# Neural-network predictions

tetragonal AlBiTeZn (space group I4/mmm, no. 139), at 300 kelvin; ML-r2SCAN+rVV10; off-diagonal contribution to lattice thermal conductivity in percent 0.7
trigonal barium iodide (space group P3m1, no. 156), at 300 kelvin; ML-r2SCAN+rVV10; off-diagonal contribution to lattice thermal conductivity in percent 12.5
Ra2NiN2 (space group I4/mmm), at 300 K; ML-r2SCAN; off-diagonal contribution to lattice thermal conductivity in percent 3.2
Ba8RhSi2O14 (space group C2), at 300 K; ML-r2SCAN; off-diagonal contribution to lattice thermal conductivity in percent 45.5